Neural-network predictions.

RaZrO3 (space group Pm-3m), Ra migration by the interstitial mechanism, charge: 2, path: the easiest / ML-r2SCAN on a learned potential's paths / migration barrier 0.63 eV
Bi1 Pd1 Sc1 (space group #216), diffusion of interstitial Sc, path: the easiest / ML-HSE06 on a learned potential's paths / migration barrier 1.62 eV
C49 HfGe2, diffusion of interstitial Ge, path: the easiest / ML-r2SCAN on a learned potential's paths / migration barrier 0.42 eV
Dy2 La3 Sn1 (space group #65), diffusion of interstitial La, path: the easiest / ML-r2SCAN on a learned potential's paths / migration barrier 0.17 eV
Nb2Al4NiO13 (space group P-4), O migration by the vacancy mechanism, charge: -2, path: the easiest / ML-r2SCAN on a learned potential's paths / migration barrier 1.19 eV
O4 Sn3 Ti1 (space group #221), Sn vacancy (V_Sn) diffusion, ion charge: 2, path: the easiest / ML-HSE06 on a learned potential's paths / migration barrier 0.69 eV
Ba2 Cu3 O5 (space group #65), Ba vacancy (V_Ba) diffusion, ion charge: 2, path: the easiest / ML-HSE06 on a learned potential's paths / migration barrier 2.35 eV
Sn1 Sr2 (space group #225), diffusion of interstitial Sn, path: the easiest / ML-HSE06 on a learned potential's paths / migration barrier 0.87 eV